Machine-learning estimates, not calculations

Within ML-estimated HSE06, a complex of Zr replacing an In atom and a Cu_i interstitial in bixbyite In2O3 is found to have a binding energy (positive if they attract) (Zr_In(+1) + Cu_i(+1) → Zr_In–Cu_i(+2)) of -0.23 eV.
The B_Si-V_Si complex in beta-Si3N4 (space group P63/m) was studied in ML-estimated HSE06 (remark: shallow levels aren't counted), where its ε(-3/-4) − E_V equals 3.55 eV.
Within surrogate HSE06, a pair made of a Ga dopant on a Si site and interstitial vanadium in zinc-blende Si₀.₅Ge₀.₅ (alloy with ordered site occupancy) is found to have a binding energy (positive if they attract) (Fermi level at the conduction band's bottom) of 0.29 eV.
Cl occupying one O site and one Cl atom in place of a host O atom on neighbouring sites in ceria (CeO2) (space group Fm-3m) was studied in ML-HSE06, where its fixed-charge binding energy (q = +5) equals -0.01 eV.